Rough figures, taken from calculations and perturbed at random.

The predicted segregation energy from bulk Ge for the Ge/Si(001) heterostructure with an interfacial Ge or Si atom replaced by C (1.69×10¹⁴ atoms/cm²), using approximate r2SCAN, is -0.4 eV.
With the approximate r2SCAN functional, the segregation energy from bulk Si for In in place of Ge or Si at the interface of Si0.75Ge0.25 on Si(110) (0.6×10¹⁴ per cm²) (remark: the alloy is an ordered stand-in) works out to -0.11 eV.
Checked the approximate r2SCAN E(solute at interface) − E(solute in bulk Si0.5Ge0.5) for Sb replacing Ge or Si at the interface between Si0.5Ge0.5 and the Si(111) substrate (0.65×10¹⁴ atoms/cm²) (remark: the alloy is an ordered stand-in) and got about -0.1 eV.
In approximate HSE06, the E(solute at interface) − E(solute in bulk Si0.5Ge0.5) associated with In replacing Ge or Si at the interface between Si0.5Ge0.5 and the Si(111) substrate (1.95×10¹⁴ atoms/cm²) (remark: the alloy is an ordered stand-in) is about 0.1 eV.
As for As in place of Ge or Si at the interface of Si0.5Ge0.5 on Ge(001) (0.78×10¹⁴ per cm²) (remark: the alloy is an ordered stand-in), the E(solute at interface) − E(solute in bulk Si0.5Ge0.5) with approximate r2SCAN comes out at about 0.2 eV.
The approximate r2SCAN number for the E(solute at interface) − E(solute in bulk Al0.5Ga0.5As) of Sc substituting for Al or Ga at the Al0.5Ga0.5As/GaAs(001) interface (1.56×10¹⁴ atoms/cm²) is 0.1 eV.
We consider substitutional Sc on the Al, Ga or In site at the In0.5Al0.5As/In0.5Ga0.5As(001) heterointerface (1.44×10¹⁴ atoms/cm²), for which the approximate r2SCAN E(solute at interface) − E(solute in bulk In0.5Ga0.5As) is about -0.08 eV.
Applied to substitutional Ge on the Al, Ga or In site at the In0.5Al0.5As/In0.5Ga0.5As(001) heterointerface (1.44×10¹⁴ atoms/cm²), approximate r2SCAN gives the E(solute at interface) − E(solute in bulk In0.5Al0.5As) as -0.10 eV.
Property: E(solute at interface) − E(solute in bulk GaAs); system: C in place of As at the interface of Al0.5Ga0.5As on GaAs(001) (1.56×10¹⁴ per cm²); approximate HSE06 value: about -0.3 eV.
